| Compound | Space group | System | Functional | Barrier height for migration [eV] |
|---|---|---|---|---|
| LiIr | P4/mmm, tetragonal | V<sub>Ir</sub> migration, path: the easiest | ML-r²SCAN on a learned potential's paths | 1.98 |